Approximate values from a learned model for materials that may not exist (not calculations):

amorphous Si50Mo50 oxide | ML-r2SCAN+rVV10 (remark: a learned potential made the glass) | mass density ρ_m: 3.5 g/cc
MgSiAs2(110) [I-42d]/CoCr2O4(110) [Fd-3m] junction | ML-r2SCAN+rVV10 (remark: this method failed a lab check) | W_sep: 1.8 J/m²
FeTaAs in Pnma, orthorhombic | ML-r2SCAN | average linear thermal expansivity at room temperature: 9 10⁻⁶/K
a-ZrO2 with a crystalline Ag3Ti metal gate | ML-r2SCAN (remark: a learned potential made the glass) | unrelaxed work of separation: 2.3 J/m²
GaAs/In0.125Al0.3125Ga0.5625As on GaAs0.25Sb0.75(001) | ML-HSE06 with spin–orbit coupling (remark: this method failed a lab check) | conduction band lineup (In0.125Al0.3125Ga0.5625As measured from GaAs): 0.3 eV
BaCdF4 in C2/c | ML-r2SCAN | CBM effective mass: 0.6 mₑ
HgCdO2(100) [C2/m] grown on MnS(100) [Fm-3m] | ML-r2SCAN+rVV10 with HSE06 band edges | valence band lineup (HgCdO2 measured from MnS): -1.2 eV
Mo in Im-3m, cubic, dilute Ta impurity | ML-r2SCAN | E_sol relative to the pure solute element: -0.7 eV
Cmcm SnSe(010) on R-3 BiI3(01-12) | ML-r2SCAN+rVV10 with HSE06 band edges | valence band lineup (SnSe measured from BiI3): 2.0 eV
CrCoB2O6 in C2/c, monoclinic | ML-r2SCAN+U | B_0: 240 GPa
a-InGeSe (atomic ratio In:Ge:Se = 6:7:87) | ML-r2SCAN with HSE06's shift (remark: a learned potential made the glass; this method failed a lab check) | estimated Tauc optical gap: 1.4 eV
MnOS in Pnma, orthorhombic, 300 K | ML-r2SCAN+rVV10 | phonon thermal conductivity of the isotopically pure crystal: 42 W m-1 K-1
a-Si–Sr–Ti–Ta–O (24.8 at.% Si, 4.5 at.% Sr, 2.8 at.% Ti, 2.4 at.% Ta and 65.6 at.% O) | ML-r2SCAN (remark: a learned potential made the glass) | estimated band gap including tail states: 3.4 eV
a-GeAsSbSe (atomic ratio Ge:As:Sb:Se = 10:36:3:51) | ML-r2SCAN+D3 (remark: a learned potential made the glass) | ΔE_form: -0.1 eV/atom
monolayer MoSSe (S side down) on HfTe2 | ML-r2SCAN+rVV10 | unrelaxed work of separation W_sep: 0.3 J/m²
a-AsS4 | ML-HSE06 (remark: a learned potential made the glass) | estimated band gap E_g excluding band-tail states: 2.9 eV
AgCu2Pd5(001) in I4/mmm, tetragonal | ML-r2SCAN | γ_surf: 1.6 J/m²
SrRb8 in I4/mmm, tetragonal | ML-r2SCAN+rVV10 | B_0: 8 GPa
TaN(100)/1L-SnSe2 | ML-r2SCAN+rVV10 | unrelaxed work of separation W_sep: 3.6 J/m²
SnMnCaO4 in Pmc21, orthorhombic | ML-r2SCAN+U | formation energy from the elements: -2.4 eV/atom
Ba3TiP3Ir2 in P21 | ML-r2SCAN (remark: without LO-TO splitting) | highest phonon wavenumber at q = 0 (without LO–TO splitting): 398 cm⁻¹
Bi3In2TaS6 in P3m1, trigonal | ML-r2SCAN | average linear thermal expansivity at room temperature: 16 10⁻⁶/K
CdZnTe2(110) with an IrSn2 overlayer | ML-r2SCAN with HSE06 band edges (remark: this method failed a lab check) | n-type SBH: 0.7 eV
MnAlMgO4 in P4122, tetragonal | ML-r2SCAN+U | shear modulus G: 88 GPa